To the reader: each result here is what a machine-learned model estimates the named functional would give, not a calculation or measurement. Some random noise has been added.

ML-estimated r2SCAN+rVV10 | the Nb(110)/HfN(110) (rock salt structure) interface with 9.8e14 atoms/cm² of S (remark: this method has passed no lab check, and failed one on pairs that react) | relaxed work of separation | 2.66 J/m2
Method: ML-estimated HSE06; property: defect-pair binding energy; structure: an extra N atom between lattice sites and interstitial N in adjacent positions in the germanium lattice (remark: all defects neutral); value: 1.4 eV.
The predicted relaxed separation work for an overlayer of Ni(001) on YF3(111) (β-YF3 structure) with Mg at 8.4 atoms per nm² at the buried interface (remark: not checked against measurements), using ML-estimated r2SCAN, is 0.7 J/m².
Q: What is the ML-estimated HSE06 pairing energy (isolated neutral defects minus neutral pair, positive if bound) for an extra F atom between lattice sites directly beside the F interstitial in Ge? A: about 1.0 eV.
Going by ML-estimated r2SCAN, the interfacial dopant segregation energy for an interstitial Ta atom at the interface that Si(111) forms with VRh3 (relaxed from COD 1523066) (remark: an idealized interface) should be -2.9 eV.
For an interstitial Pd atom paired with Y substituting for Ga at nearest-neighbour distance in zinc-blende GaSb, we find the ML-estimated HSE06 defect-pair binding energy (all species neutral, positive for attraction) to be 1.7 eV.
Based on ML-estimated r2SCAN, the segregation energy (final minus initial energy as the dopant leaves the semiconductor interior for the best interface site) for a single B atom replacing Si at the plane of contact between Ag3Sb and Si(111) (remark: an idealized interface) is estimated at -0.5 eV.
Modelling the Pd_i defect as a nearest neighbour of a vacancy on the O sublattice in HfSiO4 with ML-estimated HSE06, one finds that the binding energy (cost of moving the two defects far apart, all species neutral) is 4.5 eV.
The pairing energy (isolated neutral defects minus neutral pair, positive if bound) for the nearest-neighbour pair of an interstitial Sc atom and Se occupying one Si site in Si, according to ML-estimated HSE06, is about 1.0 eV.
The ML-estimated r2SCAN best-site segregation energy for interstitial Sc located at the SiGe(001)/Yb3Si5 boundary (remark: an idealized interface) is about -1.1 eV.
As for Ge (Fd-3m) containing an extra Fe atom between lattice sites attached to a monovacancy with four Be substituted in its first shell, the trap binding energy (last interstitial only, all species neutral, positive if trapped) with ML-estimated HSE06 comes out at about 1.8 eV.
The impurity-modified work of separation that ML-estimated r2SCAN+rVV10 assigns to Au(111) deposited over 13.5 Cl atoms per square nanometre on fluorite-type NiSi2(110) (remark: this method has passed no lab check, and failed one on pairs that react) is about 1.1 J/m².
Result for the Na interstitial at the interface between YIn3 and Ge(111) (remark: an idealized interface), ML-estimated r2SCAN level, segregation energy (dopant energy at the best interface site minus that inside the semiconductor): -0.3 eV.
ML-estimated r2SCAN segregation energy (best interface site versus semiconductor bulk, negative values favour pile-up) for an extra Ru atom between lattice sites at the plane of contact between Ru2Si and SiGe(001) (remark: an idealized interface): -1.9 eV.
The short answer is that the ML-estimated HSE06 pairwise binding energy for a pair of adjacent defects in Si comprising substitutional Li and one Be atom in place of a host Si atom (remark: all defects neutral) is about 2.0 eV.
The ML-estimated HSE06 prediction for the neutral-state binding energy of litharge-type SnO containing Cu at an interstitial site and interstitial Nb as nearest neighbours is about 0.1 eV.
If you need the binding energy (cost of moving the two defects far apart, all species neutral) for one C atom in place of a host O atom and the Br_O substitutional defect on neighbouring sites in θ-Al2O3, ML-estimated HSE06 gives about 2.97 eV.
